ML-r²SCAN+rVV10 with HSE06 band edges predicts that a BeAl2O4(100)/Fe2O3(0001) heterostructure has a band offset VBM(BeAl2O4) − VBM(Fe2O3) of -0.55 eV.
ML-DFT (r2SCAN) gives GaBiPO6 [P-31c] a compression modulus of 175 GPa.
ML-r²SCAN+rVV10 gives amorphous Zn14Se68S18 (remark: a learned potential made the glass) a ρ of 3.98 g/cm³.
ML-r²SCAN+rVV10 predicts that C14H12O8SZn [P2/c] has an effective mass of holes of 6.5 mₑ.
ML-DFT (r2SCAN) gives Rh4Hf3Mg [R-3m] a modulus of rigidity of 38.7 GPa.
ML-DFT (r2SCAN) predicts that the (110) surface of Ba3Zn4Te3H2S3 [P21] has a γ_surf of 0.40 J m⁻².
ML-r²SCAN with HSE06 band edges predicts that Pt2Si on an AlGaSb2(110) substrate (remark: this method failed a lab check) has a Schottky barrier Φn of 0.44 eV.
ML-DFT (r2SCAN) predicts that BaGaPO [P21/c] (remark: without LO-TO splitting) has a highest phonon wavenumber at q = 0 (without LO–TO splitting) of 591 1/cm.
ML-r²SCAN with HSE06 band edges gives W5Si3 on a Si(110) substrate, with Ti segregated at the interface (remark: this method failed a lab check) a Schottky barrier Φn of 0.47 eV.
ML-DFT (r2SCAN) gives PtPuRa2O6 [Fm-3m] a predicted energy gap of 0.77 eV.
ML-RPBE gives the (010) Cd2MgTe3 surface [Imm2] a RPBE ΔE_ads(*H) of 1.65 eV.
ML-r²SCAN, quasi-harmonic to first order gives Sc3ZrNb2Al2 [Pmmm] an αV/3 at 300 K (r2SCAN) of 8.7 10⁻⁶/K.
ML-r²SCAN+rVV10 with HSE06 band edges predicts that the monazite-type LaPO4(010)–Ga(010) interface has a Schottky barrier Φn of 3.49 eV.
an ML model of the study of a defect (r²SCAN+rVV10, against HSE06's band edges) gives interstitial S in In5SnSb3Te [P1] (remark: further charges may be stable) a ΔHf of the defect at EF = E_VBM + Eg/2 in its most favorable growth limit of 1.89 eV.
ML-DFT (r2SCAN) gives amorphous Si61Al20La15Sr4 oxide (remark: a learned potential made the glass) a formation energy of -3.11 eV/atom.
ML-HSEsol predicts that Al8Cu4Li3TlTe16 [I-4] has a ΔHf of -0.55 eV/atom.
ML-r²SCAN+rVV10 predicts that Si2Ge2H8NO3 [C2/m] has an electron band mass of 0.95 mₑ.
ML-DFT (r2SCAN) gives Zn15BeTa8N24 [P1] an electronic dielectric permittivity εel (r2SCAN meta-GGA) of 6.18.
ML-HSE06 with spin–orbit coupling gives the junction between Cd0.5625Mg0.4375Se0.6875Te0.3125 and GaSb (substrate: GaSb(001)) (remark: this method failed a lab check) a band offset VBM(Cd0.5625Mg0.4375Se0.6875Te0.3125) − VBM(GaSb) of -1.37 eV.
ML-r²SCAN with HSE06 band edges predicts that TaAl3 on a GaP(001) substrate (remark: this method failed a lab check) has a Schottky barrier Φn of 0.98 eV.
ML-DFT (r2SCAN) gives the amorphous SiO2/HfO2 interface modified by an oxide layer of 50 at.% Al and 50 at.% In on a cation basis (remark: a learned potential made the glass; this method failed a lab check; the HfO2 is largely crystalline) a threshold voltage shift ΔVth of -0.015 V.
ML-r²SCAN+rVV10 with HSE06 band edges gives Cmcm DyCl3(021) on R-3m RbLaS2(0001) (remark: 4f levels left out) a band offset VBM(DyCl3) − VBM(RbLaS2) of -4.19 eV.
ML-r²SCAN+rVV10 with HSE06 band edges gives silicon substituting for gallium in Ga7AlBeAs10 [F-43m] (remark: further charges may be stable) a (+1/0) CTL above the VBM of 1.02 eV.
ML-r²SCAN with hybrid band edges predicts that BeSe on a 4H-SiC substrate (remark: a learned potential made the glass; this method failed a lab check) has a CBO (BeSe relative to 4H-SiC) of 0.96 eV.
ML-DFT (r2SCAN) predicts that BaP8N14 [I-42m] has a predicted energy gap of 4.43 eV.
ML-DFT (r2SCAN) gives Li2AlGaC2 [C2/m] a predicted energy gap of 1.44 eV.
ML-DFT (r2SCAN) gives TaNi2Ga on AlSb(001) an interface energy per unit area of 0.79 J m⁻².
ML-r²SCAN+rVV10 gives the interchange of one K atom and one Sn atom in SnK4S4 [Pa-3] (charge: 0) a total energy change on exchanging the positions of two nearby atoms of 3.17 eV.
ML-r²SCAN+rVV10 with HSE06 band edges gives the AuSn4(001)/K2Se(110) contact (remark: this method failed a lab check) a Schottky barrier Φn of 1.00 eV.
ML-r²SCAN+rVV10 with HSE06 band edges gives a Zn(10-10) contact to 1L MoTe2 (remark: this method failed a lab check) a Schottky barrier Φn of 0.61 eV.
ML-DFT (r2SCAN) gives PtIr2Ge4 [C2/m] (remark: without LO-TO splitting) a highest phonon wavenumber at q = 0 (without LO–TO splitting) of 260 1/cm.
ML-DFT (r2SCAN) gives the (111) Ru4CrTa5 surface [P4/mmm] a γ_surf of 2.73 J m⁻².